# Machine-learning estimates for materials that may not exist (not first-principles results)

Q: What does ML-DFT-r2SCAN give for CuCa2O3 (C2/m)?
A: The hole mass is 2.2 m_e.

Task: estimate the ML-r2SCAN+rVV10 result for C13H9ClOS (P21).
Answer: hole mass 8 m_e

Q: What does ML-r2SCAN+rVV10 give for Al2 Br8 Ga1 K1 (R-3, #148)?
A: The hole mass is 4 m_e.

Q: What does ML-r2SCAN+rVV10 give for Ag1 Cl1 I3 K2 (Amm2, #38)?
A: The hole mass is 1.3 m_e.

Task: estimate the ML-DFT-r2SCAN result for Ag3 F12 Li1 Rb2 (R-3, #148).
Answer: hole mass 10 m_e

Q: What does ML-r2SCAN+U give for K3NiF7 (P4/mbm)?
A: The hole mass is 8 m_e.

Task: estimate the ML-DFT-r2SCAN result for Cu2 O16 Zr7 (Fddd, #70).
Answer: hole mass 8 m_e

Task: estimate the ML-r2SCAN+U result for Na4Ni4PoPtO14 (P21/c).
Answer: hole mass 6 m_e

Task: estimate the ML-r2SCAN, averaged at 300 K, over all directions result for H2 I1 Tb1 (C2/m, #12).
Answer: mean hole mass 0.5 mₑ

Q: What does ML-r2SCAN+rVV10 give for C13H8FN3S (P-1, #2)?
A: The hole mass is 7 m_e.

Task: estimate the ML-r2SCAN+rVV10 result for Ag2Hg2GeO5 (P2/c).
Answer: hole mass 2.0 m_e

Task: estimate the ML-DFT-r2SCAN result for Li1 Na7 Ni4 O8 S8 Sr8 (I4/mmm, #139).
Answer: hole mass 2.7 m_e

Task: estimate the ML-r2SCAN+rVV10 result for C16H30N2O4 (C2).
Answer: hole mass 9 m_e

Q: What does ML-DFT-r2SCAN give for B2 C6 Mg1 (Cmce, #64)?
A: The hole mass is 0.4 m_e.

Q: What does ML-r2SCAN+rVV10 give for F2 Fr2 I4 Zr1 (C2/m, #12)?
A: The hole mass is 1.0 m_e.

Task: estimate the ML-r2SCAN+U result for Co2 Mn1 O8 V2 (P-1, #2).
Answer: hole mass 7 m_e

Q: What does ML-DFT-r2SCAN give for Au1 Cs3 F13 Nb1 Sr1 (P2_1/m, #11)?
A: The hole mass is 17 m_e.

Task: estimate the ML-r2SCAN+rVV10 result for Ba3 In1 La1 S6 (R-3c, #167).
Answer: hole mass 2.2 m_e

Q: What does ML-r2SCAN+rVV10 give for Br3 I1 Rb4 (Cmmm, #65)?
A: The hole mass is 3.2 m_e.

Q: What does ML-r2SCAN+rVV10 give for RbC2N2Br3 (P21)?
A: The hole mass is 7 m_e.

Q: What does ML-DFT-r2SCAN give for As1 Cs1 Hg1 O4 (P1, #1)?
A: The hole mass is 5 m_e.

Task: estimate the ML-DFT-r2SCAN result for F1 Rh1 Se3 Sr2 (Pc, #7).
Answer: hole mass 1.3 m_e

Task: estimate the ML-DFT-r2SCAN result for Ba6 Bi2 O18 W3 (R-3m, #166).
Answer: hole mass 0.9 m_e

Q: What does ML-DFT-r2SCAN give for O12 S1 Si2 Ta2 (P-1, #2)?
A: The hole mass is 7 m_e.